Estimates, from a fitted model

SrGa₀.₄₃Al₀.₅₇Ge shows an ML-estimated θ_D of around 309 kelvin.

PZn₂ shows an ML-estimated θ_D of around 322 kelvin.

NbPbSe₂ shows an ML-estimated θ_D of around 164 kelvin.

ScCa₄P₁₂ (#204) shows an ML-estimated θ_D of around 369 kelvin.

Mn₃SnRh shows an ML-estimated θ_D of around 338 kelvin.